Estimated by a model fitted to DFT

[estimated HSE06] baddeleyite-type HfO2, Na on Hf's site next to interstitial Li (remark: shallow levels aren't counted): 0/-2 ionization level above the VBM = 1.34 eV
[ML-predicted r2SCAN] AlN in P63mc, Pt migration by the interstitial mechanism, wurtzite, charge +2: migration barrier = 1.65 eV